Surrogate-model predictions for real and hypothetical materials (not first-principles results):

[ML-r2SCAN meta-GGA] Ta₃GeN₄ (No. 221): CIE 1976 lightness = 89.9
[ML-r²SCAN+U] BaFe₂(V₂O₇)₂ (No. 2): Debye temp. = 399 K
[ML-r2SCAN meta-GGA] Ba₂SnSe₃F₂ (No. 62), (112) facet: estimated surface bandgap Eg = 2.00 eV
[ML-r2SCAN meta-GGA] VPd2Au (I4/mmm): energy of the lowest plasmon mode = 12.3 eV